Rough figures, taken from calculations and perturbed at random

Within approximate HSE, a vacancy of C next to a vacancy of Si in 4H-SiC (P63mc) (remark: v_Si can rearrange into a lower defect) is found to have a binding energy (positive if they attract) (v_C(+2) + v_Si(-1) → v_C–v_Si(+1)) of 3.6 eV.
B on Al's site next to Zr on Al's site in wurtzite AlN (P63mc) was studied in approximate HSE (remark: some electrons of B_Al–Zr_Al(-2) may be the host's own), where its binding energy (positive if they attract) (B_Al(0) + Zr_Al(-1) + e⁻ → B_Al–Zr_Al(-2)) equals 0.51 eV.
A carbon–calcium defect pair (CAl–CaAl) in alpha-Al₂O₃ (R3̄c) was studied in approximate HSE, where its binding energy (positive if they attract) (C_Al(+1) + Ca_Al(0) → C_Al–Ca_Al(+1)) equals 1.47 eV.
An aluminum–fluorine defect pair (AlTi–FO) in anatase TiO₂ (I4₁/amd) was studied in approximate HSE, where its binding energy (positive if they attract) (Al_Ti(0) + F_O(+1) → Al_Ti–F_O(+1)) equals 0.16 eV.
N on O's site next to Zr on Si's site in α-quartz SiO2 (P3221) was studied in approximate HSE, where its binding energy (positive if they attract) (N_O(0) + Zr_Si(0) → N_O–Zr_Si(0)) equals -0.55 eV.
An aluminum–vacancy defect pair (AlGa–VGa) in beta-Ga₂O₃ (C2/m) was studied in approximate HSE (remark: Al_Ga–v_Ga can rearrange into a lower defect; v_Ga can rearrange into a lower defect), where its binding energy (positive if they attract) (Al_Ga(0) + v_Ga(-3) → Al_Ga–v_Ga(-3)) equals 0.24 eV.
A fluorine–vacancy defect pair (FO–VHf) in ordered Hf₀.₅Zr₀.₅O₂ (Pc) (chemically ordered alloy) was studied in approximate HSE (remark: F_O–v_Hf(+1) can rearrange into a lower defect; the host may rearrange around F_O–v_Hf(+1); F_O–v_Hf can rearrange into a lower defect; v_Hf(0) can rearrange into a lower defect; the host may rearrange around v_Hf(0); v_Hf can rearrange into a lower defect), where its binding energy (positive if they attract) (F_O(+1) + v_Hf(0) → F_O–v_Hf(+1)) equals 0.61 eV.
A hafnium–oxygen defect pair (Hf_Zr–Oᵢ) in monoclinic ZrO₂ (P2₁/c) was studied in approximate HSE, where its binding energy (positive if they attract) (Hf_Zr(0) + O_i(-2) → Hf_Zr–O_i(-2)) equals 0.41 eV.